Machine-learning estimates, not calculations

wurtzite AlN, substitutional Sr on the Al sublattice next to Zn in place of one Al atom
functional: estimated HSE06
binding energy (positive if they attract) (Sr_Al(-1) + Zn_Al(-1) → Sr_Al–Zn_Al(-2)): -0.46 eV

crystalline InGaZnO4, with Ga and Zn ordered in rows, nearest-neighbour configuration of substitutional Te on the O site and an extra F atom between lattice sites
functional: ML-predicted HSE06
binding energy (positive if they attract) (Te_O(+2) + F_i(+1) → Te_O–F_i(+3)): 2.2 eV

monoclinic HfO2, Sc substituting for Hf in the first coordination shell of the Ta-on-Hf substitution
functional: surrogate HSE06
binding energy (Fermi level at the conduction band's bottom): -0.15 eV

bulk hexagonal BN, Cl_N substitution next to Mg replacing a B atom
functional: surrogate HSE06
binding energy evaluated at mid-gap: 3.71 eV

cubic CaF2, defect pair of interstitial Cu and interstitial vanadium
functional: estimated DFT-HSE06
binding energy (Cu_{i}′ + vanadium_{i}^× → (Cu_{i}–vanadium_{i})′, energy released on pairing): 0.72 eV

zinc-blende InP (F-43m), Ag substituting for In directly beside S on the P sublattice
functional: surrogate HSE06
charge-conserving binding energy for Ag_In(-2) + S_P(+1) → Ag_In–S_P(-1): 0.93 eV

beta-SiC, Au on Si's site next to Fe on Si's site
functional: estimated HSE06
binding energy (positive if they attract) (between neutral defects): 0.54 eV

monoclinic ZrO2 (P21/c), Si at an O site paired with a W atom occupying a Zr site
functional: ML-estimated HSE06
binding energy at E_F = the host's own trapped hole's level: -1.67 eV

beta-Si3N4, substitutional C on the Si site next to one C atom in place of a host Si atom
functional: ML-HSE06
binding energy (positive if they attract) (Fermi level at the valence band's top): 0.97 eV

cubic Sc2O3 (Ia-3), Al on Sc's site next to Y on Sc's site
functional: ML-HSE06
pair binding energy at total charge 0: 0.2 eV

alpha-Al2O3 (R-3c), Be on Al's site next to interstitial Ni
functional: ML-HSE06
binding energy (positive if they attract) (Be_Al(-1) + Ni_i(0) → Be_Al–Ni_i(-1)): 0.57 eV

hafnon, HfSiO4, In_Si-Si_Hf complex
functional: surrogate HSE06
complex binding energy for total charge -2: 0.54 eV

bulk 2H-MoS2, gallium atom occupying a molybdenum site next to a sulfur vacancy
functional: ML-estimated HSE06
binding energy (positive if they attract) (Ga_Mo(-2) + v_S(-1) → Ga_Mo–v_S(-3)): 0.25 eV

β-Ga2O3, nearest-neighbor pair of nitrogen in place of one oxygen atom and boron in place of one gallium atom
functional: surrogate HSE06
binding energy (attraction positive) for B_Ga(0) + N_O(+2) → B_Ga–N_O(+2): 0.8 eV

zinc blende SiGe, vanadium replacing germanium adjacent to arsenic replacing silicon, ordered alloy structure
functional: ML-predicted HSE06
binding energy (positive if they attract) (As_Si(+1) + vanadium_Ge(+1) → As_Si–vanadium_Ge(+2)): -0.04 eV

zinc-blende GaP, substitutional Nb on the Ga sublattice beside substitutional As on the P sublattice
functional: surrogate HSE06
binding energy (positive if they attract) (As_P(0) + Nb_Ga(0) → As_P–Nb_Ga(0)): 0.24 eV